These calculated values have been blurred a little, so none is exact

approximate HSE06 hybrid DFT predicts that Y_Hf-F_O in monoclinic HfO2 has a transition level above valence band (+1/0) of 0.53 eV.

approximate HSE06 hybrid DFT predicts that Zn_Si-In_Si in c-Si has a binding energy (positive if they attract) (between neutral defects) of 1.23 eV.

approximate HSE06 hybrid DFT predicts that V_Si-F_C in 4H-CSi (remark: v_Si can rearrange into a lower defect) has a binding energy (positive if they attract) (F_C(+1) + v_Si(0) → F_C–v_Si(+1)) of 4.2 eV.